Surrogate-model predictions

The Cl_C-In_C complex in 4H-SiC was studied in ML-estimated HSE06, where its E_B (neutral) equals 1.86 eV.